Machine-learning estimates, not calculations

formula  system  theory  remark  result
monoclinic HfO2  H_i defect and Na at a site normally held by Hf on neighbouring sites  ML-predicted HSE06  shallow levels aren't counted  transition level for 0/-2 relative to the VBM 1.4 eV
monoclinic ZrO2  nearest-neighbour pair of one Si atom in place of a host Zr atom and Ge on the Zr sublattice  ML-predicted HSE06  -  equilibrium binding energy at the conduction band's bottom -0.24 eV
4H-SiC  As_Si-Ga_C pair  ML-estimated HSE06  -  neutral-state association energy 3.04 eV
α-quartz SiO2  Li on Si's site next to interstitial Fe  estimated HSE06  -  binding energy (positive if they attract) (between neutral defects) 6.19 eV
α-Al2O3  single Ta atom replacing Al and the Zn-on-Al substitution side by side  estimated HSE06  -  binding energy at E_F = the conduction band's bottom -0.61 eV
rutile GeO2  nearest-neighbor pair of an extra, interstitial N atom and Mg in place of one Ge atom  ML-estimated HSE06  shallow levels aren't counted  transition level above valence band (+1/0) 1.43 eV